Within ML-r²SCAN+U, Ta₂O₅ (112) (space group P4₂/mmc) is found to have an ionization potential of 7.14 eV.

The neutral V_Y defect in Y₄AgGa₃ (space group P4₂/mcm) (at the Y-rich extreme) was studied in ML-r2SCAN, where its formation energy equals 1.93 eV.